Estimated by a model fitted to DFT

ML-estimated r²SCAN+rVV10 run on Ce(001)/TiSi(001) (FeB type) interface (remark: this method has passed no lab check, and failed one on pairs that react) finished: interfacial cleavage energy = 2.71 J m-2
ML-estimated r²SCAN+rVV10 run on In(101) on Nb2O5(110) (B-type pentoxide structure) (remark: this method failed a lab check: a work of adhesion's change between two substrates) finished: interfacial cleavage energy = 0.8 J m-2
ML-estimated r²SCAN+rVV10 run on FeAs2(001) (Pnnm) on an AlN(0001)A (P63mc) substrate finished: work of separation (WoS) = 2.29 J m-2
ML-estimated r²SCAN+rVV10 run on W(111) (Im-3m) on an AgI(111)B (F-43m) substrate (remark: this method failed a lab check: work of separation) finished: work of separation (WoS) = 1.85 J m-2
ML-estimated r²SCAN+rVV10 run on TiSe(10-10) (P63/mmc) on a Co(110) (Fm-3m) substrate finished: work of separation (WoS) = 2.82 J m-2
ML-estimated r²SCAN+rVV10 run on PtCoO2(0001) (R-3m) on a BaCu2O2(100) (I41/amd) substrate (remark: this method failed a lab check: work of separation) finished: work of separation (WoS) = 2.49 J m-2
ML-estimated r²SCAN+rVV10 run on YPt2(111) (Fd-3m) on a SiC2N4(111) (Pn-3m) substrate (remark: this method failed a lab check: work of separation) finished: work of separation (WoS) = 1.91 J m-2
ML-estimated r²SCAN+rVV10 run on Pt(001)/Cu2O(111) (cuprite type) interface (remark: this method failed a lab check: a work of adhesion's change between two substrates) finished: interfacial cleavage energy = 2.53 J m-2
ML-estimated r²SCAN+rVV10 run on NaHF2(01-12) (R-3m) on a GeTe(110) (Fm-3m) substrate finished: work of separation (WoS) = 0.25 J m-2
ML-estimated r²SCAN+rVV10 run on ScAl3(110) (Pm-3m) on a Nb3Pt(110) (Pm-3n) substrate finished: work of separation (WoS) = 4.48 J m-2
ML-estimated r²SCAN+rVV10 run on MgF2(100) (P42/mnm) on a PbCl2(101) (Pnma) substrate finished: work of separation (WoS) = 0.41 J m-2
ML-estimated r²SCAN+rVV10 run on Pm-3m LaMg(100) on Cmcm Pd3Te2(110) finished: work of separation (WoS) = 3.06 J m-2